# Properties predicted by machine learning for possibly hypothetical materials (not simulated directly)

Ca₃SnO (P6₃/mmc), Hᵢ by an ML model of the study of a defect (r²SCAN, against HSE06's band edges) (remark: further charges may be stable) -> defect formation energy E_f (E_F at midgap, most favorable chemical potentials) 0.77 eV
TiMg₃(30-31) slab (P-6m2) by ML-r²SCAN+rVV10 -> surface formation energy 1.10 J/m^2
RaCO₃ (radium carbonate) (Pnma), Cuᵢ, growth conditions most conducive to defect formation by ML-r²SCAN with HSE06 band edges (remark: further charges may be stable) -> ΔH_f (E_F = E_VBM + E_g/2) 2.39 eV
largely disordered Hf₃Ti/a-Al₂O₃ gate stack by ML-DFT-r2SCAN (remark: a learned potential made the glass) -> unrelaxed work of separation 4.36 J/m^2
ordered Rb₀.₅K₀.₅Te (Pmc2₁) by ML-r²SCAN+rVV10 -> formation enthalpy -1.01 eV/atom
Tl₂SnSiO₄ (P2₁/c) by ML-r²SCAN+rVV10 -> formation enthalpy -1.83 eV/atom
SrMoO₄(112) covered by Au(001) by ML-r²SCAN+rVV10 with HSE06 band edges -> n-type barrier height 1.73 eV
amorphous Al37W32K31 oxide by ML-r²SCAN+rVV10 (remark: a learned potential made the glass) -> Young's modulus (Y) 37.2 GPa
LaMg₃Sn (Cmcm) by ML-DFT-r2SCAN -> formation enthalpy -0.38 eV/atom
BGa7Sb8 (F-43m), (100) surface by ML-DFT-r2SCAN -> adsorption energy E_ads of H at the r2SCAN level -0.02 eV
Pb₂MgS₃ (Imm2) by ML-r²SCAN+rVV10 -> m_h 0.319 m0
Si3Ge3N8 (Fd-3m) by ML-DFT-r2SCAN -> electronic contribution to the dielectric constant 5.65
TiVMo₂O₁₂ (P2₁/c) by ML-DFT-r2SCAN -> electron effective mass m* 5.6 m0
62.3HfO₂–19.8Ta₂O₅–18SiO₂ glass (mol%) by ML-r²SCAN with HSE06's shift (remark: a learned potential made the glass; this method failed a lab check) -> predicted Tauc gap 5.01 eV
CaPr₂Te₃(10-11) slab (P-3m1) by ML-r²SCAN+rVV10 -> surface formation energy 0.73 J/m^2
BaSb8 (P-1), at 300 K by ML-r²SCAN+rVV10 -> κ_lat without phonon-isotope scattering 0.92 W/(m·K)